# Surrogate-model predictions for known or invented materials (not first-principles results)

P63/mmc Hf(10-10)/Pna21 CdP2(010); ML-r²SCAN+rVV10; shortest distance across: 2.53 Å
Ag2MnSiS4 in I-4; ML-r²SCAN shifted to the HSE06 gap; direct absorption at 589 nm: 0.0 per μm
interface between W(110) and Sb2O3(100); ML-r²SCAN+rVV10; spacing: 2.17 Å
CaAl4Au2 in Cmmm; ML-r2SCAN; lowest plasmon: 13.4 eV
Ni5ZnB2 in Immm; ML-r2SCAN; colour CIELAB (L*): 80.4
Ce3GdSn3RuO14 in C2/m; ML-r²SCAN shifted to the HSE06 gap; onset of direct absorption at 1 per μm: 1.99 eV
As2OSe2 in P-1; ML-r²SCAN+rVV10 shifted to the HSE06 gap; efficiency of an ideal solar cell 0.5 μm thick by direct absorption: 22.7 %
YSe2I3Cl(0 0 1) surface in Pnma, from the bulk band edges; ML-r²SCAN+rVV10; electron affinity: 4.92 eV